Formula	Functional	Remark	Young's modulus E [GPa]
amorphous 71.7HfO₂·21.4SiO₂·7Y₂O₃	ML-r2SCAN+rVV10	a learned potential made the glass	126
amorphous Ta52Ti27Fe21	ML-DFT (r2SCAN)	a learned potential made the glass; the modulus is about 15% above a fully relaxed glass's	115